Machine-learning estimates for possibly hypothetical materials (not first-principles results)

ML-DFT (r2SCAN) run on YbZn15AlGe15As24P8 (space group P1) finished: predicted bandgap = 0.12 eV
ML-r2SCAN+rVV10 run on tetragonal Al2As4BeSn (space group I-4) finished: predicted bandgap = 1.22 eV
ML-r2SCAN+rVV10 run on Rb3Ce2CdMg6 (space group C2/m) finished: predicted bandgap = 0.00 eV
ML-r2SCAN+rVV10 run on rhombohedral K2NbSe2 (space group R3m) finished: predicted bandgap = 0.00 eV
ML-DFT (r2SCAN) run on rhombohedral N6Sn4Ta3Ti6 (space group R-3m) finished: predicted bandgap = 0.00 eV
ML-DFT (r2SCAN) run on monoclinic La2Pt2Y3 (space group C2/m) finished: predicted bandgap = 0.00 eV
ML-r2SCANh run on Sr2Ir3O8 (space group P43) finished: predicted bandgap = 0.72 eV
ML-DFT (r2SCAN) run on monoclinic IrSr2Zn2 (space group C2/m) finished: predicted bandgap = 0.00 eV